Estimates, from a fitted model

# ML-estimated enthalpy of formation from the elements [eV/at.]; ML-estimated volume per atom [Å^3]
B6 U1 is -0.46 9.60
Ga4 U1 is -0.35 19.24
O3 Pu1 Sr1 is -3.4 15.48
K4 O5 Pu1 is -2.3 17.83
Sn2 U1 is -0.33 25.9
UMg2 is 0.05 24.4
Sn1 Th1 is -0.70 30.4
Ag1 Cl6 Pu1 Rb2 is -2.0 30.4
F3 Pu1 is -4.1 13.52
Ac1 F7 V1 (#4) is -3.7 14.04
O4 U1 is -2.6 16.34
In2 U1 is -0.23 25.3
Cl4 H4 Np1 O4 Rb3 is -1.9 19.83
Cs1 O5 Tl3 U1 is -2.0 21.1
C1 Cl4 U1 is -1.5 25.7
Pu5Mg24 is -0.05 24.9
Sr3Hf2UO10 is -3.6 14.56
Ac1 Cl7 Os1 is -1.5 26.9
O8 U2 Zr1 is -3.3 15.51
Np2 Te5 is -1.0 29.1
Y2.9Th0.1Fe5O12 is -2.6 11.90
Co3 Th1 (#194) is -0.21 15.37
Mg1 Ni12 Pt3 Th1 is -0.29 13.07
K4 Np1 O5 is -2.4 17.87
Rb2 S4 U1 is -1.6 30.0
Ba1 Na4 O27 Si10 Th2 is -3.2 13.61
Cs2NaPuF6 is -3.5 19.16
O6 U1 W1 is -2.7 16.19
Pu3 S11 V6 is -1.5 18.03
SrThTi2O7 is -3.6 12.71
K2 O16 Se3 U2 is -1.9 15.73
O5 S1 U1 is -2.4 14.90